At the ML-r2SCAN meta-GGA level, MnSi15C16(201) surface (space group P-42m) shows a surface energy of 3.02 J/m2.
At the ML-r2SCAN meta-GGA level, Ru4GaGe3(01-12) surface (space group R3) shows a surface energy of 1.91 J/m2.
At the ML-r²SCAN+rVV10 level, Ba2AgBiTe(10-10) surface (space group P63/mmc) shows a surface energy of 0.61 J/m2.
According to ML-r2SCAN meta-GGA, Pd3C(310) surface (space group Pnma) has a surface energy of 1.47 J/m2.
At the ML-DFT (PBEsol) level, Ca2NiGeCuB(10-13) surface (space group P63mc) shows a surface energy of 1.14 J/m2.
At the ML-r2SCAN meta-GGA level, Pt8Si3Cu(001) surface (space group Cm) shows a surface energy of 1.48 J/m2.
At the ML-r2SCAN meta-GGA level, the (111) surface of Ir3Pd (space group Pm-3m) shows a surface energy of 2.05 J/m2.
According to ML-r2SCAN meta-GGA, the (001) surface of VNiGe (space group Pnma) has a surface energy of 2.20 J/m2.